Values estimated by a neural network

manganese vanadium oxide Mn$_4$V$_2$O$_3$ (P$\bar{3}$m1) | ML-r2SCAN | estimated bandgap: 0.0 eV
tungsten aluminum silicide W$_5$AlSi$_4$ (P4/mmm) | ML-r2SCAN | estimated bandgap: 0.0 eV
Fe2Ag8Ga3Al2Si (R-3m) | ML-r2SCAN | estimated bandgap: 0.0 eV
rhodium protactinium molybdenum oxide RhPaMoO$_7$ (C2) | ML-r²SCAN+rVV10 | estimated bandgap: 0.7 eV
Ba$_2$Sr$_8$ZrTa$_2$Zn$_4$ (Pmmm) | ML-r2SCAN | estimated bandgap: 0.0 eV
lithium aluminum selenide (I$\bar{4}$2d) | ML-r2SCAN | estimated bandgap: 3.6 eV
lithium strontium iodide Li$_2$SrI$_4$ (C2/m) | ML-r²SCAN+rVV10 | estimated bandgap: 4.4 eV
yttrium bismuth oxide Y$_6$BiO$_{12}$ (R$\bar{3}$) | ML-r2SCAN | estimated bandgap: 0.0 eV
hafnium zirconium nitride Hf$_2$Zr$_7$N$_{10}$ (R$\bar{3}$m) | ML-r2SCAN | estimated bandgap: 0.0 eV
B$_6$Mg$_2$O$_7$ (P$\bar{1}$) | ML-r²SCAN+U | estimated bandgap: 2.9 eV
Sc2CuB6 (Pbam) | ML-r2SCAN | estimated bandgap: 0.0 eV
Ti-Zn-Ga compound TiZnGa$_5$ (I4/mmm) | ML-r2SCAN | estimated bandgap: 0.0 eV